Near room temperature, the ML-estimated enthalpy of formation from the elements of UPdO4 is -2.3 eV/atom.